Surrogate-model predictions

| Crystal | Theory | Remark | Work of separation [J/m²] |
|---|---|---|---|
| orthorhombic V3B4 (001) covered by orthorhombic HfGe2 (010) | surrogate r²SCAN+rVV10 | - | 3.91 |
| tetragonal BaNb4O6 (100) covered by tetragonal TiAl3 (001) | surrogate r²SCAN+rVV10 | - | 2.9 |
| Cmcm TaB(010) on Fm-3m NdSe(100) | surrogate r²SCAN+rVV10 | - | 2.42 |
| rhombohedral Bi (01-12) covered by cubic LuPd (110) | surrogate r²SCAN+rVV10 | - | 1.68 |
| rhombohedral Bi2Te3 (0001) covered by cubic ScPd3 (110) | surrogate r²SCAN+rVV10 | this method failed a lab check: work of separation | 1.72 |
| cubic BaF2 (110) covered by orthorhombic NiSb2 (010) | surrogate r²SCAN+rVV10 | this method failed a lab check: work of separation | 0.23 |
| tetragonal Zr3Ge (100) covered by cubic ThN (100) | surrogate r²SCAN+rVV10 | - | 2.34 |
| Pnnm Zr2Se(110) on Pm-3m FeNi3(110) | surrogate r²SCAN+rVV10 | - | 4.07 |